A fitted model's guesses for materials that may not exist (not first-principles results)

Crystal & Symmetry & Functional & Conduction spin splitting [meV] \\
\hline
InScSr$_{3}$Sb$_{4}$ & Pmn2$_{1}$ & ML-r2SCAN+SOC & 1.5 \\
CuHgBe5AlTe8 & P-42m & ML-r2SCAN+SOC & 0.1 \\
Na$_{3}$ThP$_{3}$O$_{11}$ & P$\bar{1}$ & ML-r2SCAN+SOC & 0.0 \\
NbAgK$_{2}$S$_{4}$ & Fddd & ML-r2SCAN+SOC & 0.0 \\
BiLiNa$_{2}$Br$_{6}$ & R3 & ML-r2SCAN+SOC & 56.9 \\
MgBiCsTe$_{3}$ & P2$_{1}$/m & ML-r2SCAN+SOC & 0.0 \\
C$_{2}$H$_{13}$NO$_{12}$S$_{2}$Te & P$\bar{1}$ & ML-r2SCAN+SOC & 0.0 \\
Co$_{2}$MgS$_{4}$ & Fd$\bar{3}$m & ML-r2SCAN+SOC & 0.0 \\
ordered ZrI$_{1.5}$Br$_{1.5}$ & Amm2 & ML-r2SCAN+SOC & 0.3 \\
Rb$_{2}$Fr$_{3}$TeSb$_{2}$ & R$\bar{3}$m & ML-r2SCAN+SOC & 0.0 \\
TaGdNaO$_{3}$F$_{3}$ & Amm2 & ML-r2SCAN+SOC & 10.7 \\
InZnLiS$_{3}$ & R3m & ML-r2SCAN+SOC & 0.0 \\
Si$_{3}$S$_{4}$ & P6$_{2}$22 & ML-r2SCAN+SOC & 0.1 \\
C$_{7}$H$_{6}$CoYN$_{4}$ & C2 & ML-r2SCAN+SOC & 0.2 \\
C8H14CdO12 & P-1 & ML-r2SCAN+SOC & 0.0 \\
ordered K$_{1.5}$Rb$_{1.5}$SiF$_{7}$ & Fdd2 & ML-r2SCAN+SOC & 0.0 \\
C14H14BrSeO & P-1 & ML-r2SCAN+SOC & 0.0 \\
CrNaCsO$_{4}$ & P2$_{1}$/m & ML-r2SCAN+SOC & 0.0 \\
AuScSe & F$\bar{4}$3m & ML-r2SCAN+SOC & 10.8 \\
PaMnP$_{2}$N$_{6}$ & C2/c & ML-r2SCAN+SOC & 0.0 \\
Zn$_{3}$K$_{2}$Se$_{2}$ & C2/m & ML-r2SCAN+SOC & 0.0 \\
K$_{3}$Ge$_{5}$Cl$_{3}$F$_{10}$ & Cmcm & ML-r2SCAN+SOC & 0.0 \\
ordered Sr$_{3}$Sb$_{1.5}$P$_{0.5}$ & P2$_{1}$/c & ML-r2SCAN+SOC & 0.0 \\
C$_{11}$H$_{21}$BrO$_{7}$ & Amm2 & ML-r2SCAN+SOC & 0.0 \\